Estimates, from a fitted model

compound | ML-estimated bandgap [eV]
CdTeOs, 0.39
BiIn2Se4, 1.08
BaTa2P2O11, 4.03
Er(LiTe)3, 1.72
monoclinic InSb2S4F (No. 12), 1.81
Hg3C3N5I2, 3.32
Ir0.7Rh0.3Si3As3, 1.23
monoclinic HfTl2S3 (No. 11), 1.41
Co6S5Cl2, 1.13
Rb2SiTe3, 1.79
RbP3O8, 7.55
SrSnS0.4Se2.6, 1.60
K2Co4B4O11, 3.36
Sn0.65Ca0.35O (Fm-3m), 2.34
K2SiS3, 3.75
AlVNi3O7, 2.35
KLuZnS3, 3.36
Ga0.85Fe1.15O3, 2.16
Ba2SiTe2PbSe4, 1.47
KSrF3, 10.26
Dy2MnCoO6, 1.44
SrCuGeSe4, 1.84
TlNbSe2O7, 3.64
In0.61Bi0.39SeI, 1.66
KPrSnS4, 2.54
Mg0.26Zn0.74O, 3.83
Li2NiSn3O0.4S7.6, 1.39
Ge0.85Si0.15O2, 5.30
Nb1.4O5Ta0.6, 3.38
CdH2, 3.41
SrYZn3GaO7, 3.77
Co0.98Zn0.02O, 2.99